Estimates for ideal, clean interfaces

Formula	Functional	Remark	Ideal work of separation (W_sep) [J/m²]
ThSe(100) (Fm-3m)/Lu2Si2O7(010) (C2/m) interface	ML-estimated r2SCAN+rVV10	this method failed a lab check: work of separation	1.4
Cu3Ge(100) (Pmmn)/ZnSe(110) (F-43m) interface	ML-estimated r2SCAN+rVV10	this method failed a lab check: work of separation	0.66
Pt2Si(112) (I4/mmm)/SrF2(110) (Fm-3m) interface	ML-estimated r2SCAN+rVV10	this method failed a lab check: work of separation	0.68
I4/mmm KAgO(110) on P-3m1 Ge2As2Te5(0001)	ML-estimated r2SCAN+rVV10	-	0.35
AlSb(111)B (F-43m)/InP(111)B (F-43m) interface	ML-estimated r2SCAN+rVV10	-	1.46
TbAsO4(100) (I41/amd)/KHgF3(110) (Pm-3m) interface	ML-estimated r2SCAN+rVV10	-	1.16
GaAs(110) (F-43m)/LaSeF(10-10) (P63/mmc) interface	ML-estimated r2SCAN+rVV10	-	0.39
SrSn(001) (Cmcm)/Pb(100) (Fm-3m) interface	ML-estimated r2SCAN+rVV10	-	0.86
Er(0001) (P63/mmc)/YPO4(100) (I41/amd) interface	ML-estimated r2SCAN+rVV10	this method failed a lab check: work of separation	1.59
Be(10-10) (P63/mmc)/Na(100) (Im-3m) interface	ML-estimated r2SCAN+rVV10	-	1.28
ScSb(100) (Fm-3m)/MoSe2(0001) (P63/mmc) interface	ML-estimated r2SCAN+rVV10	this method failed a lab check: work of separation	0.3
CuAu3(100) (Pm-3m)/MoB2(10-14) (R-3m) interface	ML-estimated r2SCAN+rVV10	-	2.95